Formula, Symmetry, Functional, mh [m₀]
C3H9AsN6O4, "P-1, No. 2", ML-r2SCAN+rVV10, 11.3
EuLa2S4, "I-42d, No. 122", ML-r2SCAN meta-GGA, 20.2
SrGeO2, "Pmmn, No. 59", ML-r2SCAN+rVV10, 1.01
NpNaK2S4, "P2/m, No. 10", ML-r2SCAN meta-GGA, 4.4
CoB2H8, "I4_122, No. 98", ML-r2SCAN meta-GGA, 4.6
Cd2O3, Fdd2, ML-r2SCAN meta-GGA, 2.90
MnLiSb, "P4/nmm, No. 129", ML-r2SCAN meta-GGA, 0.54
Ag2CdSiS4, I-4, ML-r2SCAN+rVV10, 1.41
F8H10O6N2, "P1, No. 1", ML-r2SCAN+rVV10, 21.0
Bi3Li10K5O12, "R-3, No. 148", ML-r2SCAN meta-GGA, 6.2
Ag2ZnSnTe4, I-4, ML-r2SCAN+rVV10, 0.43
FeCaS2At, "I4mm, No. 107", ML-r2SCAN meta-GGA, 0.75
Au2RbKO2, "P-4, No. 81", ML-r2SCAN+rVV10, 3.3
Tl2BaTa2O7, I4/mmm, ML-r2SCAN meta-GGA, 1.35
K2ReCl5F, I4mm, ML-r2SCAN+rVV10, 2.89
KPrS2O8, "P-1, No. 2", ML-r2SCAN meta-GGA, 10.1
NiGa3Ba6As5O12, "P2/c, No. 13", ML-r2SCAN+U, 1.02
Mn2V4Cu9O23, Pbam, ML-r2SCAN+U, 7.4
La3ZnAlSe7, P63, ML-r2SCAN+rVV10, 1.00
C12H14O3, "Imm2, No. 44", ML-r2SCAN meta-GGA, 8.2
SnTeS, I-4, ML-r2SCAN+rVV10, 1.00
Sn2Zn2RbK3, "Pm, No. 6", ML-r2SCAN meta-GGA, 1.29
C7H5Cl2O2Re, "P2_1/m, No. 11", ML-r2SCAN+rVV10, 11.3
AuBa3I5, "P-6m2, No. 187", ML-r2SCAN+rVV10, 1.50